Na3Sb(10-10) [P6_3/mmc]/MoS2(0001) [P6_3/mmc] interface / ML-r2SCAN+rVV10 (remark: this method failed a lab check) / work of interfacial separation 0.4 J/m^2
PbZrO3(001) [Pbam]/Si(100) [Fd-3m] interface / ML-r2SCAN+rVV10 (remark: this method failed a lab check) / work of interfacial separation 1.6 J/m^2
Pmc21 AlGaN2(100) [wurtzite (11-20)] on Pna21 CdP2(100) / ML-r2SCAN+rVV10 (remark: this method failed a lab check) / work of interfacial separation 1.1 J/m^2
Pt(111) [Fm-3m]/BiGaO3(001) [Pcca] interface / ML-r2SCAN+rVV10 (remark: this method failed a lab check) / work of interfacial separation 1.3 J/m^2